Surrogate-model predictions

Compound  Method  Remark  Ideal work of separation (W_sep) [J m⁻²]
CaCu5-type YCo5(11-21) covered by orthorhombic Pd2B(010)  surrogate r2SCAN+rVV10  -  3.74
Fm-3m Na2O(110) on R-3m NaInSe2(10-14)  surrogate r2SCAN+rVV10  -  0.82
P-31c Ti3O(10-11) on Pbcn V2C(110)  surrogate r2SCAN+rVV10  -  4.94
P-3m1 SnS2(0001) on F-43m BP(110)  surrogate r2SCAN+rVV10  -  0.26
cubic PdCu3(111) covered by orthorhombic Fe3C(010)  surrogate r2SCAN+rVV10  -  3.71
cubic SrTiO3(110) covered by cubic CsCl(110)  surrogate r2SCAN+rVV10  -  0.69
cubic CdS(111)A covered by tetragonal Nb4N5(100)  surrogate r2SCAN+rVV10  this method failed a lab check: work of separation  1.52
cubic ScAl3(111) covered by trigonal HfTe2(0001)  surrogate r2SCAN+rVV10  -  0.68